Crystal	Method	Remark	Electron barrier [eV]
GaAs(110)–NbB interface	ML-r2SCAN with HSE06 band edges	this method failed a lab check	0.54
NbB2 on 6H-SiC(0001)	ML-r2SCAN with HSE06 band edges	this method failed a lab check	0.12